(101)-oriented tetragonal O<sub>4</sub>TaY surface (I4<sub>1</sub>/a), from the bulk band edges; ML-r2SCAN; ionisation energy: 5.87 eV
LiCaZnAlO4 (I-4), (110) surface, from the bulk band edges; ML-HSE06; ionisation energy: 6.39 eV
(100)-oriented monoclinic HgNiO<sub>2</sub> surface (C2/m), from the bulk band edges; ML-r2SCAN; ionisation energy: 5.50 eV
(010)-oriented monoclinic Nd<sub>2</sub>O<sub>4</sub> surface (C2/m), from the bulk band edges; ML-r2SCAN (remark: 4f levels left out); ionisation energy: 4.52 eV
(010)-oriented triclinic Cs<sub>3</sub>F<sub>3</sub>Mn<sub>6</sub>Mo<sub>6</sub>O<sub>31</sub>P<sub>6</sub> surface (P-1), from the bulk band edges; ML-HSE06; ionisation energy: 5.51 eV
CaAg2O2 (I41/amd), (100) surface, from the bulk band edges; ML-r2SCAN; ionisation energy: 4.42 eV
In2CrSiF8 (P-1), (-111) surface, from the bulk band edges; ML-r2SCAN+U+rVV10; ionisation energy: 5.20 eV
(110)-oriented cubic GePtTi surface (F-43m), from the bulk band edges; ML-HSE06; ionisation energy: 4.82 eV
(0001)-oriented rhombohedral Cd<sub>2</sub>MgO<sub>3</sub> surface (R-3m), from the bulk band edges; ML-r2SCAN; ionisation energy: 5.23 eV
Mg2SnSiN4 (Pc), (010) surface, from the bulk band edges; ML-r2SCAN; ionisation energy: 5.33 eV
(10-10)-oriented trigonal Br<sub>12</sub>P<sub>2</sub>Rb<sub>3</sub>Se<sub>6</sub> surface (P-3m1), from the bulk band edges; ML-HSE06; ionisation energy: 6.15 eV
(101)-oriented tetragonal AlCuSe<sub>2</sub> surface (P4<sub>2</sub>/m), from the bulk band edges; ML-HSE06; ionisation energy: 6.41 eV
(001)-oriented triclinic Bi<sub>2</sub>F<sub>7</sub>Rb surface (P-1), from the bulk band edges; ML-HSE06; ionisation energy: 7.69 eV
(010)-oriented orthorhombic BaGe<sub>3</sub>S<sub>4</sub> surface (Pmn2<sub>1</sub>), from the bulk band edges; ML-HSE06; ionisation energy: 5.10 eV
(101)-oriented orthorhombic CuGaSTe surface (I2<sub>1</sub>2<sub>1</sub>2<sub>1</sub>), from the bulk band edges; ML-HSE06; ionisation energy: 5.49 eV
(210)-oriented cubic SeSr surface (Fm-3m), from the bulk band edges; ML-r2SCAN; ionisation energy: 4.80 eV